Machine-learning estimates, not calculations

Calculations on the manganese–sulfur complex (Mn_Si–S_C) in 3C-SiC (F-43m, #216) with ML-predicted DFT-HSE06 (remark: shallow levels aren't counted) yield a transition level below conduction band (+2/+1) of 1.74 eV.

Calculations on Sn on Al's site next to Zr on Al's site in alpha-Al2O3 (R-3c) with ML-predicted DFT-HSE06 (remark: shallow levels aren't counted) yield a transition level below conduction band (0/-1) of 1.48 eV.